Estimates from a network trained on simulations for possibly hypothetical materials (not calculations).

According to ML-r2SCAN meta-GGA, KTlAgCl3 in P21/m has a r2SCAN gap without the coupling of 2.95 eV. According to ML-r2SCAN meta-GGA, FrHgPo in Immm, #71 has a r2SCAN gap without the coupling of 0.16 eV. According to ML-r2SCAN meta-GGA, Cs3Rb3Na4H10 in C2/m has a r2SCAN gap without the coupling of 3.19 eV. According to ML-r2SCAN meta-GGA, InS in P63/mmc has a r2SCAN gap without the coupling of 1.28 eV. According to ML-r2SCAN meta-GGA, RhPO4 in C2/m has a r2SCAN gap without the coupling of 1.44 eV. According to ML-r2SCAN meta-GGA, CrO<sub>4</sub>Sr in I4<sub>1</sub>/a, #88 has a r2SCAN gap without the coupling of 2.80 eV. At the ML-r2SCAN meta-GGA level, Sr6MgTa4O18 in P1 shows a r2SCAN gap without the coupling of 2.04 eV. At the ML-r2SCAN meta-GGA level, BNiO<sub>8</sub>P<sub>2</sub>Rb in P-1, #2 shows a r2SCAN gap without the coupling of 3.54 eV. At the ML-r2SCAN meta-GGA level, C<sub>4</sub>H<sub>10</sub>CdN<sub>6</sub>OS<sub>2</sub> in P2/c, #13 shows a r2SCAN gap without the coupling of 4.08 eV. At the ML-r2SCAN meta-GGA level, orthorhombic RbKTiBr6 in Cmcm, No. 63 shows a r2SCAN gap without the coupling of 1.74 eV. According to ML-r2SCAN meta-GGA, Cl<sub>5</sub>Rb<sub>2</sub>STa in Pmmn, #59 has a r2SCAN gap without the coupling of 2.40 eV. At the ML-r2SCAN meta-GGA level, BrF<sub>2</sub>HgTl in P2<sub>1</sub>/m, #11 shows a r2SCAN gap without the coupling of 2.13 eV. According to ML-r2SCAN meta-GGA, BeCaFNaO<sub>6</sub>Sn<sub>2</sub> in P2<sub>1</sub>2<sub>1</sub>2<sub>1</sub>, #19 has a r2SCAN gap without the coupling of 3.23 eV. At the ML-r2SCAN meta-GGA level, BeSnAs2 in I-42d shows a r2SCAN gap without the coupling of 0.97 eV. According to ML-r2SCAN meta-GGA, BaGa2Se2S2 in C2 has a r2SCAN gap without the coupling of 2.89 eV. At the ML-r2SCAN meta-GGA level, La<sub>4</sub>O<sub>9</sub>Ra<sub>3</sub> in R3, #146 shows a r2SCAN gap without the coupling of 3.44 eV. At the ML-r2SCAN meta-GGA level, C<sub>10</sub>CdI<sub>4</sub>Li<sub>12</sub>O<sub>4</sub> in P-1, #2 shows a r2SCAN gap without the coupling of 2.23 eV. According to ML-r2SCAN meta-GGA, SrYAgTe2O in Cmcm has a r2SCAN gap without the coupling of 1.28 eV. According to ML-r2SCAN meta-GGA, As<sub>4</sub>Ca<sub>3</sub>Cu<sub>3</sub>O<sub>16</sub> in P1, #1 has a r2SCAN gap without the coupling of 1.61 eV. At the ML-r2SCAN meta-GGA level, Al<sub>8</sub>La<sub>7</sub>S<sub>24</sub>Y in P-1, #2 shows a r2SCAN gap without the coupling of 2.59 eV. At the ML-r2SCAN meta-GGA level, O<sub>4</sub>PdSr<sub>2</sub> in Pbam, #55 shows a r2SCAN gap without the coupling of 0.84 eV. According to ML-r2SCAN meta-GGA, YAgSn2Se4 in P2/m has a r2SCAN gap without the coupling of 0.50 eV. At the ML-r2SCAN meta-GGA level, InSnCl3 in R-3 shows a r2SCAN gap without the coupling of 2.94 eV. At the ML-r2SCAN meta-GGA level, Li<sub>2</sub>N<sub>4</sub>PV in I-4, #82 shows a r2SCAN gap without the coupling of 2.16 eV.